# Machine-learning estimates for materials that may not exist (not simulated directly)

Formula & Space group & Method & Bulk modulus [GPa] \\
\hline
W6EuS8 & R-3 & ML-DFT (r2SCAN) & 81 \\
K2LaTa5O15 & P4/mbm & ML-DFT (r2SCAN) & 189 \\
ScC5N4 & Fddd & ML-DFT-PBEsol & 77 \\
Ag3NTeO3 & C2/m & ML-DFT (r2SCAN) & 61 \\
RuZn2C4Br2O8 & C2/c & ML-DFT (r2SCAN) & 33.4 \\
ZnBa2PN & P2_1/m & ML-r2SCAN+rVV10 & 50.2 \\
ErMoO4F & P21/c & ML-DFT (r2SCAN) & 97 \\
Ni3PoO6 & R3 & ML-r2SCAN+U & 168 \\